Estimated by a model fitted to DFT

We ran estimated r2SCAN+rVV10 on Pd20Te7(01-12) on HfTe3(001) and found that its ideal work of separation (W_sep) is 0.97 J/m^2. We ran estimated r2SCAN+rVV10 on Ba3Nb2O8(01-12) on LiO(10-10) and found that its ideal work of separation (W_sep) is 0.96 J/m^2. When SrS2(001) on PrOCl(001) is calculated with estimated r2SCAN+rVV10, the ideal work of separation (W_sep) is 0.35 J/m^2. We ran estimated r2SCAN+rVV10 on Pm-3n Mo3Ge(100) on Fm-3m AcH2(111) and found that its ideal work of separation (W_sep) is 2.19 J/m^2. When Pd16S7(110) on CoSb3(110) is calculated with estimated r2SCAN+rVV10 (remark: this method failed a lab check: work of separation), the ideal work of separation (W_sep) is 2.55 J/m^2. When La2O2Te(103) on CdAs2(100) is calculated with estimated r2SCAN+rVV10, the ideal work of separation (W_sep) is 0.67 J/m^2. We ran estimated r2SCAN+rVV10 on PdHg(111) on CuInTe2(110) (remark: this method failed a lab check: work of separation) and found that its ideal work of separation (W_sep) is 1.35 J/m^2. We ran estimated r2SCAN+rVV10 on Pt2Si(100) on hexagonal Co(10-11) and found that its ideal work of separation (W_sep) is 4.01 J/m^2. We ran estimated r2SCAN+rVV10 on Pd3S(001) on CoSi2(111) and found that its ideal work of separation (W_sep) is 2.9 J/m^2. We ran estimated r2SCAN+rVV10 on TiSe2(0001) on Ba3P2O8(0001) (remark: this method failed a lab check: work of separation) and found that its ideal work of separation (W_sep) is 0.3 J/m^2. We ran estimated r2SCAN+rVV10 on Mo3Ge(100) on ScS(100) and found that its ideal work of separation (W_sep) is 1.95 J/m^2. When CrB4(100) on Ba3SnO(100) is calculated with estimated r2SCAN+rVV10, the ideal work of separation (W_sep) is 2.89 J/m^2.